| Compound | Space group | Theory | Result |
|---|---|---|---|
| LaYCu2GeSi | P3m1 | ML-r²SCAN | cohesive energy 4.80 eV/atom |
| cadmium iridium oxide Cd2IrO5 | P-1 | ML-r²SCAN+U | lead of parallel spins over the best other order -27 meV per magnetic atom |
| NaCa2Ac2Sc3O10 | P-1 | ML-r²SCAN | zero point energy 55.8 meV/atom |
| Ga3Sn2 | R-3c | ML-r²SCAN | permittivity at 633 nm (ε1) -39.4 |
| intermetallic Y2RuAuAl4 | Amm2 | ML-r²SCAN | reflectance (633 nm) 53.9 % |
| AgTi2O2 | I4/mmm | ML-r²SCAN | states at Fermi level 0.428 per eV per atom |
| KGaBPO6 | Pmn2_1 | ML-r²SCAN with spin–orbit coupling | conduction spin splitting 0.0 meV |
| intermetallic Pt2GaBi | P2_1/m | ML-r²SCAN | rms Fermi velocity 7.81 ×10⁵ m/s |
| Al3V2B3H8O10 | R3m | ML-r²SCAN shifted to the HSE06 gap | Abbe number 35.5 |
| Sr7CaFe8N8 | Fm-3m | ML-r²SCAN | universal anisotropy index 0.49 |
| VW4Cr | P4/mmm | ML-r²SCAN | elastic constant (C66) 121.6 GPa |
| intermetallic ZrCoIrZn | F-43m | ML-r²SCAN | reflectance (633 nm) 52.4 % |